README: all listed values are machine-learned estimates of what the stated method would give and should not be cited as calculations or measurements. Some random noise has been added.

The surrogate r2SCAN interfacial work of separation for a film of W(110) on B-ended Mo2B(001) (CuAl2 structure) with an amount of F equivalent to 2/3 ML at the interface (remark: not checked against measurements) is 0.0 J/m².
Entry for a monovacancy with three Al and one Si substituted in its first shell in germanium: surrogate HSE06 total binding energy (fully separated minus clustered, neutral charge states throughout) = 1.5 eV.
As for the nearest-neighbour pair of C substituting for O and interstitial Au in La2O3 (P-3m1), the pair stabilization energy (energy saved by combining two neutral defects into a neutral complex) with surrogate HSE06 comes out at 2.14 eV.
For TaN(001) (rock salt structure) covered first with 10.4 Mg atoms per square nanometre and then with CuZn(110) (remark: this method has passed no lab check, and failed one on pairs that react), the surrogate r2SCAN+rVV10 relaxed separation work is about 2.4 J/m².
The short answer is that the surrogate HSE06 binding energy for a single Co atom replacing Si immediately neighbouring Zr on the Si sublattice in SiGe (remark: all defects neutral) is 1.1 eV.
At the surrogate HSE06 level, the pairwise binding energy for Na on the Si sublattice with O substituting for Si as its nearest neighbour in SiGe (F-43m) (remark: all defects neutral) is 2.2 eV.
Note that the surrogate r2SCAN interface segregation energy for TiPt8 on Si(110) with the Ga-on-Si substitution at the interface (remark: an idealized interface) is -0.9 eV.
Going by surrogate HSE06, the neutral binding energy (referenced to the two isolated neutral defects, positive if pairing is favoured) for Ti substituting for Si immediately neighbouring substitutional Na in Si (Fd-3m) should be 2.1 eV.
Note on the P-on-W substitution adjacent to F occupying one S site in bulk 2H-WS2: pair binding strength (energy by which the neutral pair lies below its separate neutral constituents) with surrogate HSE06 is 2.45 eV.
The surrogate HSE06 value of the binding energy (cost of moving the two defects far apart, all species neutral) for the first-neighbour pair formed by Ba substituting for Si and F substituting for Si in SiGe is 3.0 eV.
Surrogate HSE06 predicts the defect binding energy (pair and separate parts all uncharged, positive means bound) for the Co_Ge substitutional defect immediately neighbouring a single Fe interstitial in SiGe (F-43m) to be 2.11 eV.
The surrogate r2SCAN number for the interface segregation energy of the Mg-on-Si substitution at the Si(001) face beneath a layer of Zr5Pb3 (remark: an idealized interface) is -2.7 eV.
Method: surrogate HSE06; property: attachment energy (one extra neutral interstitial joining a neutral cluster, positive if bound); structure: a vacancy whose nearest neighbours include one Zn in Ge with an extra Fe atom between lattice sites attached; value: about 2.92 eV.
Within surrogate HSE06, the pair binding strength (energy by which the neutral pair lies below its separate neutral constituents) for a complex of a vacant Zn site and the As_In substitutional defect at nearest-neighbour separation in InGaZnO4 comes to about 4.04 eV.
Density functional theory with surrogate r2SCAN puts the relaxed work of separation (cost per unit area of detaching the film, with the impurity on the more favourable face) for an interface holding O at 3/4 monolayer coverage between CoAl(110) and Mo-ended A15-type Mo3Si(001) (remark: not checked against measurements) at about 1.4 J/m².
[surrogate r2SCAN] The relaxed work of separation (impurity left on the energetically preferred surface) for NiAl(110) deposited over 8.6 S atoms per square nanometre on NbN(001) (rock salt structure) (remark: not checked against measurements) is 1.0 J/m².
Surrogate r2SCAN segregation energy (minimum dopant energy over interface sites minus its energy within the semiconductor) for the Co_i defect sitting between the YB12 film and the Si(110) surface (remark: an idealized interface): -1.04 eV.
The predicted interfacial work of separation for TiN(001)/VB(101) (CrB structure) with a sheet density of 3.0e14 O atoms per cm² between film and substrate (remark: this method has passed no lab check, and failed one on pairs that react), using surrogate r2SCAN+rVV10, is 2.8 J/m².
